compound & symmetry & functional & result \\
\hline
Ca7Hf3Cd2B6O24 & P21/c & ML-r²SCAN & hole eff. mass 6.6 m0 \\
triclinic C$_{4}$H$_{17}$MnI$_{3}$O$_{10}$S & P$\bar{1}$, no. 2 & ML-r2SCAN+U+rVV10 & hole eff. mass 9.9 m0 \\
KSbO$_5$H$_4$ & #9 & ML-r²SCAN & hole eff. mass 14.8 m0 \\
triclinic ZnTe$_{4}$O$_{12}$ & P1, no. 1 & ML-r2SCAN+U & hole eff. mass 2.54 m0 \\
akatoreite (Mn$_{9}$Al$_{2}$Si$_{8}$O$_{24}$(OH)$_{8}$) & - & ML-r2SCAN+U & hole eff. mass 20.7 m0 \\
orthorhombic Rb$_{2}$NaGaBi$_{2}$ & Ibam, no. 72 & ML-r2SCAN+rVV10 & hole eff. mass 0.80 m0 \\
rhombohedral Sc$_{3}$FeO$_{6}$ & R$\bar{3}$, no. 148 & ML-r²SCAN & hole eff. mass 9.1 m0 \\
orthorhombic K$_{2}$Ag$_{2}$HfTe$_{4}$ & C222, no. 21 & ML-r2SCAN+rVV10 & hole eff. mass 0.64 m0 \\
tetragonal MgAu$_{2}$GeS$_{4}$ & I$\bar{4}$2m, no. 121 & ML-r2SCAN+rVV10, averaged at 300 K & average effective mass of holes 0.83 m0 \\
triclinic SrCa$_{2}$Ti$_{2}$P$_{2}$W$_{2}$O$_{18}$ & P$\bar{1}$, no. 2 & ML-r²SCAN & hole eff. mass 10.1 m0 \\
orthorhombic Cs$_{4}$AuH$_{3}$ & Pmmm, no. 47 & ML-r²SCAN & hole eff. mass 0.66 m0 \\
KAgSnBr6 & P312 & ML-r2SCAN+rVV10 & hole eff. mass 7.0 m0 \\
monoclinic Li$_{3}$Cr$_{2}$BO$_{6}$ & C2/m, no. 12 & ML-r2SCAN+U & hole eff. mass 7.0 m0 \\
Rb2VSe5 & C2 & ML-r2SCAN+rVV10 & hole eff. mass 2.38 m0 \\
monoclinic CaAlCN$_{3}$ & P2$_{1}$, no. 4 & ML-r²SCAN & hole eff. mass 1.81 m0 \\
RbNa2NpCl6 & R3 & ML-r2SCAN+rVV10 & hole eff. mass 48 m0 \\
triclinic C$_{15}$H$_{9}$BrCl$_{2}$O & P$\bar{1}$, no. 2 & ML-r2SCAN+rVV10, without spin-orbit coupling, averaged at 300 K, over all directions & average effective mass of holes 7.5 m0 \\
orthorhombic ZnBeTe$_{2}$ & Pmc2$_{1}$, no. 26 & ML-r²SCAN & hole eff. mass 0.46 m0 \\
hexagonal ordered W$_{0.25}$Mo$_{0.75}$SeO & P$\bar{6}$m2, no. 187 & ML-r2SCAN+rVV10 & hole eff. mass 1.02 m0 \\
rhombohedral GeVF$_{6}$ & R$\bar{3}$, no. 148 & ML-r2SCAN+U & hole eff. mass 21.8 m0 \\
monoclinic Zn$_{2}$Fe$_{7}$O$_{11}$ & C2/m, no. 12 & ML-r2SCAN+U & hole eff. mass 6.4 m0 \\
tetragonal YPaS$_{4}$ & P4$_{2}$/nmc, no. 137 & ML-r2SCAN+rVV10 & hole eff. mass 0.56 m0 \\
triclinic Ge$_{5}$I$_{8}$ & P1, no. 1 & ML-r2SCAN+U & hole eff. mass 1.08 m0 \\
Na2La2CeS6 & C2/m & ML-r2SCAN+rVV10 & hole eff. mass 2.34 m0 \\
monoclinic NH$_{4}$YbAs$_{2}$O$_{7}$ & P2$_{1}$/c, no. 14 & ML-r²SCAN & hole eff. mass 16.3 m0 \\
orthorhombic O$_{8}$H$_{5}$BrN$_{2}$S & Cmm2, no. 35 & ML-r2SCAN+rVV10 & hole eff. mass 12.0 m0 \\
monoclinic CASN (CaAlSiN$_{3}$) & P2$_{1}$, no. 4 & ML-r²SCAN & hole eff. mass 1.65 m0 \\
hexagonal K$_{3}$Ni$_{2}$SbO$_{6}$ & P6$_{3}$/mcm, no. 193 & ML-r2SCAN+U & hole eff. mass 9.3 m0 \\
orthorhombic ZnScGaO$_{4}$ & Imma, no. 74 & ML-r²SCAN & hole eff. mass 1.98 m0 \\
monoclinic C$_{2}$H$_{10}$Li$_{2}$N$_{2}$O$_{8}$S$_{2}$ & C2/c, no. 15 & ML-r2SCAN+rVV10 & hole eff. mass 14.3 m0 \\
hexagonal MgAl$_{2}$TiO$_{6}$ & P6$_{3}$mc, no. 186 & ML-r²SCAN & hole eff. mass 3.19 m0 \\
tetragonal SrAgB$_{3}$S$_{6}$ & I4$_{1}$/a, no. 88 & ML-r²SCAN & hole eff. mass 2.69 m0 \\